Q: What does ML-r²SCAN-L give for hexagonal Sc₈Al₂SiRu (P-6m2, no. 187)?
A: The enthalpy of formation is -0.43 eV atom⁻¹.

Q: What does ML-DFT-r2SCAN give for triclinic Ba₅Ge₂N₆ (P-1, no. 2)?
A: The total (electronic + ionic) dielectric constant is 26.3.

Task: estimate the ML-DFT-r2SCAN result for cubic Gd₃Mn₄NbHg₁₅ (Fm-3m, no. 225).
Answer: enthalpy of formation -0.16 eV atom⁻¹

Task: estimate the ML-r²SCAN, averaged at 300 K, over all directions result for triclinic ZnTlInS₄ (P-1, no. 2).
Answer: average hole effective mass 1.05 m_e